ML-r2SCAN gives the SiO2/Ni3Ta interface (remark: a learned potential made the glass; this method failed a lab check) an effective work function of 4.27 eV.

ML-r2SCAN predicts that crystalline TiZr on amorphous HfO2 with 4.5 O/nm² between them (remark: a learned potential made the glass; this method failed a lab check) has an effective work function of 3.56 eV.

ML-r2SCAN gives the HfSiO4/IrNb interface (remark: a learned potential made the glass; this method failed a lab check) an effective work function of 4.25 eV.

ML-r2SCAN gives the HfO2/Sn3Nb interface, interfacial oxygen 7 nm⁻² (remark: a learned potential made the glass; this method failed a lab check) an effective work function of 4.57 eV.

ML-r2SCAN predicts that largely disordered La3Ir on amorphous SiO2 (remark: a learned potential made the glass; this method failed a lab check) has an effective work function of 2.97 eV.

ML-r2SCAN predicts that the ZrO2/crystalline MoRe interface, interfacial oxygen 7 nm⁻² (remark: a learned potential made the glass; this method failed a lab check) has an effective work function of 4.68 eV.

ML-r2SCAN predicts that crystalline Nb3VN4 on amorphous HfO2 with 4.5 O/nm² between them (remark: a learned potential made the glass; this method failed a lab check) has an effective work function of 4.91 eV.

ML-r2SCAN predicts that the ZrO2/CaCo interface, interfacial oxygen 4.5 nm⁻² (remark: a learned potential made the glass; this method failed a lab check) has an effective work function of 3.50 eV.

ML-r2SCAN predicts that the HfO2/BaBi interface (remark: a learned potential made the glass; this method failed a lab check) has an effective work function of 3.40 eV.

ML-r2SCAN gives the HfSiO4/crystalline Mo3CrN4 interface (remark: a learned potential made the glass; this method failed a lab check) an effective work function of 4.28 eV.

ML-r2SCAN gives the Al2O3/crystalline W3VN4 interface, interfacial oxygen 2 nm⁻² (remark: a learned potential made the glass; this method failed a lab check) an effective work function of 4.38 eV.

ML-r2SCAN gives CuZr on amorphous ZrO2 (remark: a learned potential made the glass; this method failed a lab check) an effective work function of 3.72 eV.

ML-r2SCAN predicts that CoNb on amorphous HfO2 (remark: a learned potential made the glass; this method failed a lab check) has an effective work function of 3.82 eV.

ML-r2SCAN gives the HfSiO4/largely disordered PbRu interface, interfacial oxygen 2 nm⁻² (remark: a learned potential made the glass; this method failed a lab check) an effective work function of 4.83 eV.

ML-r2SCAN gives the ZrO2/Au3La interface (remark: a learned potential made the glass; this method failed a lab check) an effective work function of 3.76 eV.

ML-r2SCAN gives the HfSiO4/crystalline Pb interface, interfacial oxygen 2 nm⁻² (remark: a learned potential made the glass; this method failed a lab check) an effective work function of 4.82 eV.

ML-r2SCAN predicts that the ZrO2/In3Nb interface (remark: a learned potential made the glass; this method failed a lab check) has an effective work function of 4.05 eV.

ML-r2SCAN gives the ZrO2/crystalline Ir3Rh interface (remark: a learned potential made the glass; this method failed a lab check) an effective work function of 4.98 eV.

ML-r2SCAN predicts that the Al2O3/crystalline Ti3Zr interface (remark: a learned potential made the glass; this method failed a lab check) has an effective work function of 3.59 eV.

ML-r2SCAN gives HfV on amorphous HfO2 (remark: a learned potential made the glass; this method failed a lab check) an effective work function of 3.55 eV.

ML-r2SCAN predicts that the SiO2/Au3Pd interface (remark: a learned potential made the glass; this method failed a lab check) has an effective work function of 4.93 eV.

ML-r2SCAN predicts that the Al2O3/Nb3In interface (remark: a learned potential made the glass; this method failed a lab check) has an effective work function of 4.01 eV.

ML-r2SCAN predicts that the HfO2/Mo3Rh interface (remark: a learned potential made the glass; this method failed a lab check) has an effective work function of 3.98 eV.

ML-r2SCAN predicts that the ZrO2/Tc3Ag interface, interfacial oxygen 4.5 nm⁻² (remark: a learned potential made the glass; this method failed a lab check) has an effective work function of 4.66 eV.